ML-r²SCAN gives the calcium metagermanate (010) surface in No. 2 an ionisation energy of 6.07 eV. ML-r²SCAN predicts that the point defect V(Cr)⁰ in FeCrZr in No. 12 (Cr-rich conditions) has a ΔEf of 1.85 eV. ML-r²SCAN predicts that the (100) surface of LiCo2O4 in Fd-3m has an adsorption energy of CH3 calculated with the r²SCAN functional of -0.24 eV. ML-r²SCAN+rVV10 predicts that SnBa2P2 in No. 72 has an E_form of -0.98 eV per atom. ML-r²SCAN predicts that the Pd impurity in HCP Co at T = 400 K has a Gibbs energy of GB segregation of -0.27 eV. ML-r²SCAN gives RaIrP2O8 in No. 12 a G-modulus of 39.5 GPa. ML-r²SCAN gives Ag2ReNb2Y6O18 in No. 2 (remark: without LO-TO splitting) an ω_max(Γ) of 819 cm⁻¹. ML-r²SCAN gives GeSc2S4 in No. 227 (remark: without LO-TO splitting) an ω_max(Γ) of 343 cm⁻¹. ML-r²SCAN predicts that Pb3Na14K2O14 in No. 71 has a static k value of 9.7. ML-r²SCAN predicts that the DyLi5P12 (101) surface in No. 81 (from the bulk band edges) (remark: 4f levels left out) has an ionisation energy of 4.71 eV. ML-r²SCAN+rVV10 with HSE06 band edges predicts that interstitial H in CuGa3As2Te2 in P-4m2 (in the growth that favours it most) (remark: further charges may be stable) has a formation energy with the Fermi level at midgap of 1.91 eV. ML-r²SCAN predicts that CdSbO3 in No. 148 has a high-frequency dielectric constant ε∞ (r2SCAN) of 5.39.